All results below come from a machine-learned surrogate that estimates what the named method would give; none is a calculation or measurement. Some random noise has been added.

Turning to a complex of Cr on the Ge sublattice and the O vacancy at nearest-neighbour separation in GeO2 (P3121), the ML-estimated HSE06 neutral binding energy (referenced to the two isolated neutral defects, positive if pairing is favoured) amounts to 1.55 eV.
With the ML-estimated HSE06 functional, the pair stabilization energy (energy saved by combining two neutral defects into a neutral complex) for bulk 2H-WSe2 with S at a site normally held by Se sitting right next to Au occupying one W site works out to about -0.06 eV.
[ML-estimated HSE06] The pair binding energy (energy of the isolated neutral defects minus that of the neutral pair) for Ta occupying one Zr site in the first coordination shell of a single Co atom replacing Zr in ZrO2 (P21/c) is 4.2 eV.
Going by ML-estimated HSE06, the defect-pair binding energy for one Se atom in place of a host O atom paired with one Pt atom in place of a host Mg atom at nearest-neighbour distance in rock-salt MgO (remark: all defects neutral) should be 0.93 eV.
As for Si on the S sublattice next to the Fe-on-W substitution in monolayer WS2, the complex binding energy (sum of the two neutral formation energies minus that of the neutral pair) with ML-estimated HSE06 comes out at 2.2 eV.
Q: What is the ML-estimated HSE06 defect binding energy (pair and separate parts all uncharged, positive means bound) for rutile SnO2 with the N_i defect sitting right next to one Pd atom in an interstitial position? A: 2.83 eV.
Note that the ML-estimated HSE06 binding energy (separated minus paired, all defects neutral) for the nearest-neighbour configuration of substitutional Al on the Mo site and Pt on the Mo sublattice in bulk 2H-MoS2 is about 0.57 eV.
According to ML-estimated HSE06, the pair stabilization energy (energy saved by combining two neutral defects into a neutral complex) for Ru substituting for Ge in the first coordination shell of one Cd atom in place of a host Ge atom in GeO2 (P42/mnm) equals 0.90 eV.
The ML-estimated HSE06 number for the neutral-pair binding energy of substitutional Si on the W site next to a vacancy on the S sublattice in bulk 2H-WS2 is about 1.6 eV.
ML-estimated HSE06 predicts the neutral-pair binding energy for a defect pair in AlAs with the B_i defect next to the Br_As substitutional defect to be about 1.7 eV.
Question: For the nearest-neighbour pair of an extra Au atom between lattice sites and an extra Ti atom between lattice sites in WSe2 (P63/mmc), what is the pair stabilization energy (energy saved by combining two neutral defects into a neutral complex) in ML-estimated HSE06? Answer: 1.1 eV.
According to ML-estimated HSE06, the neutral-pair binding energy for the Hf interstitial with the Sb-on-S substitution as its nearest neighbour in zinc-blende ZnS equals about 3.2 eV.
[ML-estimated HSE06] The defect-defect binding energy for the Fe_i defect paired with a single Pt interstitial at nearest-neighbour distance in SiC (F-43m) (remark: all defects neutral) is about 2.6 eV.
System: interstitial Mn and an interstitial Na atom on neighbouring sites in bixbyite In2O3; functional: ML-estimated HSE06; binding energy (cost of moving the two defects far apart, all species neutral): -0.1 eV.
Applied to the nearest-neighbour configuration of Cr at an interstitial site and Br on the O sublattice in α-Al2O3, ML-estimated HSE06 gives the pair binding energy (neutral charge states, negative if unbound) as -1.0 eV.
Note on the nearest-neighbour pair of Cd substituting for Zn and the Ni interstitial in ZnTe: pair dissociation energy (energy needed to split the neutral pair into isolated neutral defects) with ML-estimated HSE06 is 0.7 eV.
